ML estimates for known or invented materials (not simulated directly):

- amorphous Si69Al23Co8 oxide: ML-r2SCAN+rVV10 (remark: a learned potential made the glass) formation energy -2.94 eV atom⁻¹
- TbPO4 (100)/Li3Sb (110), lattice match 2: ML-r2SCAN+rVV10 (remark: this method failed a lab check) interface separation energy 1.20 J m⁻²
- As2S3 in I-4, #82: ML-DFT-r2SCAN clamped-ion dielectric permittivity ε(∞) 5.96
- RbNa2SbS4 in Imm2, #44: ML-r2SCAN+rVV10 predicted VBM–CBM gap 2.51 eV
- YZrAsS(112) slab in P4/nmm, #129: ML-DFT-r2SCAN specific surface energy 0.84 J m⁻²
- Ru in P63/mmc, #194, Sr at infinite dilution: ML-DFT-r2SCAN solution energy relative to the elemental solute 4.83 eV
- ZnS (110) covered by Pt2Ga3: ML-r2SCAN with HSE06 band edges (remark: this method failed a lab check) Schottky barrier to the conduction band 1.58 eV
- SrMgPt2Zn in I-4m2: ML-DFT-r2SCAN heat of formation -0.81 eV atom⁻¹
- Y5W6O26 in P-1, #2: ML-r2SCAN+U predicted VBM–CBM gap 0.57 eV
- Ti15TaO32 in R-3m, (01-18) surface: ML-DFT-r2SCAN WF 4.23 eV
- YGa3(BO3)4 in R32, #155: ML-DFT-r2SCAN heat of formation -2.62 eV atom⁻¹
- glassy Hf-Al-O-N (cation ratio Hf:Al = 76:24, N/(N+O) = 0.59): ML-r2SCAN+rVV10 (remark: a learned potential made the glass) formation energy -2.42 eV atom⁻¹
- MgMo2O4 in Pnnm, (010) surface: ML-r2SCAN+rVV10 specific surface energy 1.72 J m⁻²
- glassy In0.43Sn0.3Zr0.15Ge0.12Ox: ML-r2SCAN+rVV10 (remark: a learned potential made the glass) mass per unit volume 6.29 g/cm3
- AcBr2(0001) slab in P-3m1, #164: ML-r2SCAN+D4 WF 3.45 eV
- Ti2SnS6 in P-31m, #162: ML-DFT-HSE06 predicted VBM–CBM gap 0.70 eV